Learned estimates of DFT results for known or invented materials (not first-principles results)

ML-r²SCAN gives the Sc-Ga-Al compound Sc2GaAl3 in Fmmm a reflectance (633 nm) of 53.9 %.
ML-r²SCAN gives the Mg-Au compound Mg5Au3 in P63/mcm a reflectance (633 nm) of 83.6 %.
ML-r²SCAN gives titanium vanadium oxide (Ti3VO) in Cmcm a reflectance (633 nm) of 56.9 %.
ML-r²SCAN gives the Zr-Hf-Ga compound ZrHf2Ga in P2/m a reflectance (633 nm) of 55.9 %.
ML-r²SCAN predicts that Mg2CuAu9 in P3m1 has a reflectance (633 nm) of 83.1 %.
ML-r²SCAN gives Sc3Cu4S7 in Fm-3m a reflectance (633 nm) of 27.3 %.
ML-r2SCAN+rVV10 gives tin carbide (Sn2C) in P3m1 a reflectance (633 nm) of 45.8 %.
ML-r²SCAN gives silver tin palladium oxide (AgSnPd6O10) in I4/mmm a reflectance (633 nm) of 38.1 %.